Wherever a method is named below, the value is a machine-learned estimate of what it would give, not a calculation or measurement. Some random noise has been added.

ML-predicted r²SCAN+rVV10 predicts the impurity-modified work of separation for the Cu(111)-on-tugarinovite-structured MoO2(010) interface carrying chromium at an areal density of 2.5 nm^-2 (remark: this method has passed no lab check, and failed one on pairs that react) to be 1.4 J/m².
Turning to Nb(110)/wurtzite-structured GaN(10-10) with 6.8 atoms of carbon per square nanometre between film and substrate (remark: not checked against measurements), the ML-predicted DFT-r2SCAN film-substrate work of separation (including relaxation, with the impurity remaining on the surface where it is more stable) amounts to about 1.89 J/m².
ML-predicted DFT-r2SCAN relaxed separation energy per unit area for a layer of Os(0001) on a substrate of B-type pentoxide-structured Nb2O5(111) with 4.0 atoms/nm² of aluminum sandwiched between them (remark: not checked against measurements): 1.8 J/m².
The ML-predicted r²SCAN+rVV10 result for the film-substrate work of separation (including relaxation, with the impurity remaining on the surface where it is more stable) of Cu(001)/ruthenium diboride-structured RuB2(110) with chlorine at a coverage of 1/3 ML between film and substrate (remark: this method has passed no lab check, and failed one on pairs that react) is 1.0 J/m².
The predicted relaxed work of adhesion for the interface between Mo(110) and C-ended ζ-Fe2N-structured W2C(110) containing carbon at 1/4 monolayer coverage (remark: not checked against measurements), using ML-predicted DFT-r2SCAN, is about 3.3 J/m².
In this work, the relaxed work of separation (impurity left on the energetically preferred surface) for Re(0001) on Hf-ended orthorhombic perovskite-structured SrHfO3(010) with oxygen at a coverage of 2/3 ML between them (remark: this method failed a lab check: a work of adhesion's change between two substrates) at the ML-predicted r²SCAN+rVV10 level is about 1.01 J/m².
